formula	symmetry	system	functional	remark	result
Sb1 Te2 Th3	I4/m	-	ML-r²SCAN+rVV10	-	bulk modulus B_0 83 GPa
Ti6Co7Zn16	Fm-3m	-	ML-DFT (r2SCAN)	-	rigidity modulus 54 GPa
In in Ti at 500 K	-	-	ML-DFT (r2SCAN)	-	free energy of grain boundary segregation -0.24 eV
AlP₀.₅₆₂₅As₀.₄₃₇₅/AlP₀.₇₅As₀.₂₅ heterojunction grown on AlP(001)	-	-	ML-HSE06 + SOC	this method failed a lab check	conduction band offset E_c(second layer) − E_c(first layer) -0.02 eV
Hf2 P4 S7 Se7	P2₁/c	-	ML-r²SCAN+rVV10	-	hole effective mass 2.48 m₀
B2 Ba8 Cu4 O16 Sr1	C2/c	-	ML-DFT (r2SCAN)	-	formation enthalpy -2.44 eV atom⁻¹
Hg12 Pt1 Zn3	C222	-	ML-DFT (r2SCAN)	-	estimated electronic band gap 0.00 eV
Au	Fm-3m	dilute Sb solute	ML-DFT (r2SCAN)	-	solution enthalpy referenced to the pure solute element 0.60 eV
amorphous Al59Ni35Zr6 oxide	-	-	ML-r²SCAN+rVV10	a learned potential made the glass	Young's modulus of elasticity 140 GPa
Re6 S11 Sr2 (01-12)	R-3c	from the bulk band edges	ML-r²SCAN+rVV10	-	valence band maximum below the vacuum level 4.71 eV
Ge–Sb–Se glass (12 at.% Ge, 17 at.% Sb and 71 at.% Se)	-	-	ML-r²SCAN with HSE06's shift	a learned potential made the glass; this method failed a lab check	estimated optical gap E_opt from Tauc extrapolation 1.51 eV
Al₀.₅In₀.₅P/Sn₀.₀₆₂₅Ge₀.₉₃₇₅ heterojunction grown on Si₀.₇₅Ge₀.₂₅(001)	-	-	ML-HSE06 + SOC	this method failed a lab check	valence band offset E_v(first layer) − E_v(second layer) -1.46 eV
Al₀.₁₂₅In₀.₈₇₅As/GaSb₀.₆₂₅P₀.₃₇₅ heterojunction grown on GaSb(001)	-	-	ML-HSE06 + SOC	this method failed a lab check	conduction band offset E_c(second layer) − E_c(first layer) 0.50 eV
Cr1 P1	Pnma	neutral V_Cr, Cr-rich limit	ML-DFT (r2SCAN)	-	formation energy 2.05 eV
Rb2CaCdF6	Pmc21	-	ML-r²SCAN and HSE06	-	high-frequency dielectric constant 2.13
monolayer BiOCl contacted by TiSe₂	-	-	ML-r²SCAN+rVV10	-	energy per unit area to separate the interface into unrelaxed slabs 0.22 J/m²
Ga₀.₅₆₂₅In₀.₄₃₇₅P/AlP₀.₆₈₇₅As₀.₃₁₂₅ heterojunction grown on AlP₀.₈₇₅Sb₀.₁₂₅(110)	-	-	ML-HSE06 + SOC	this method failed a lab check	conduction band offset E_c(second layer) − E_c(first layer) -0.34 eV
Pm-3m NiAl(110)/F-43m CdSe(110) interface, coincidence cell 2	-	-	ML-r²SCAN+rVV10 with HSE06 band edges	this method failed a lab check	n-type Schottky barrier height -0.29 eV
MnFe4Si3	Amm2	-	ML-DFT (r2SCAN)	-	plasma energy ħω_p 3.41 eV
Ti2Nb4Si3As9	I41/amd	-	ML-DFT (r2SCAN)	-	rigidity modulus 97 GPa
Fm-3m Cu(110) on a R-3m MoB₂(10-14) substrate	-	-	ML-r²SCAN+rVV10	this method failed a lab check	work of separation per unit area 3.21 J/m²
O8 Sn1 Sr1	Fd-3m	-	ML-r²SCAN+rVV10	-	CBM effective mass 2.8 m₀
C₁₄H₁₂CuN₄O₄	C2/c	-	ML-r²SCAN+rVV10	-	bulk modulus B_0 19.1 GPa
Ba3 Hg4 S4 Se5 Sr2	Cmc2₁	-	ML-r²SCAN+rVV10	-	estimated electronic band gap 1.36 eV